# Properties predicted by machine learning for possibly hypothetical materials (not simulated directly)

When a LaYO3/La0.5Bi0.5GaO3 heterostructure on a (001) GdScO3 substrate is calculated with an ML model of a dielectric-dependent hybrid + spin-orbit coupling (remark: this method failed a lab check), the conduction-band offset (second layer minus the first layer) is -2.20 eV.